At the ML-r²SCAN level, the (01-15) surface of CaSmBi2 (R-3m) shows a fluorine adsorption energy calculated with the r²SCAN functional of -1.65 eV.

At the ML model of a learned potential level, Ge<sub>18</sub>As<sub>19</sub>Te<sub>47</sub>Se<sub>16</sub> glass shows a ρ of 4.98 g cm⁻³.

According to ML-r²SCAN+rVV10 with HSE06 band edges, the trigonal MgCl<sub>2</sub>(0001)/monoclinic La<sub>2</sub>Si<sub>2</sub>O<sub>7</sub>(011) interface has an E<sub>v</sub>(MgCl<sub>2</sub>) - E<sub>v</sub>(La<sub>2</sub>Si<sub>2</sub>O<sub>7</sub>) of -3.43 eV.

According to ML-r²SCAN, monoclinic Ta<sub>3</sub>VIr<sub>4</sub> (P2/m, No. 10) has a shear modulus of elasticity of 124 GPa.

At the ML model of the study of adsorption in HSE06+D4 (starting from r²SCAN+rVV10's structures) level, the (11-20) surface of Pb4GeSbS4 (R3m) shows an oxygen adsorption energy E<sub>ads</sub> at the HSE06-D4 level of 0.74 eV.

According to ML-r²SCAN+rVV10, trigonal NaTlCeCl<sub>6</sub> (P-31c, No. 163) has an effective mass of holes of 1.56 mₑ.

At the ML-r²SCAN level, GdNbSiN4 (P21/c) (temperature: 300) shows a directionally averaged lattice thermal conductivity κ<sub>l</sub> at 300 K for a monoisotopic composition (Peierls–Boltzmann equation, r2SCAN) of 4.3 W/(m·K).

At the ML-r²SCAN level, La8Sc8SbAsO12S8Br2 (P1) shows a predicted energy gap of 1.70 eV.

According to ML-r²SCAN, tetragonal Ca<sub>2</sub>PdZn<sub>3</sub>Sn<sub>4</sub> (P-4m2, No. 115) has a plasma energy ħω_p of 4.91 eV.

According to ML-r²SCAN, Ag6Ge4Si4BP13 (I-4) (at 300 K) has a lattice contribution to thermal conductivity in the isotopically pure limit of 1.28 W/(m·K).

At the ML-r²SCAN+rVV10 level, fcc Pd(110) grown on orthorhombic Ag<sub>2</sub>GeO<sub>3</sub>(001) (remark: this method failed a lab check) shows a work of separation W<sub>sep</sub> of 2.16 J/m2.

According to ML-r²SCAN+rVV10, cubic BeS(110) grown on cubic GaN(110) (remark: this method failed a lab check) has a work of separation W<sub>sep</sub> of 1.10 J/m2.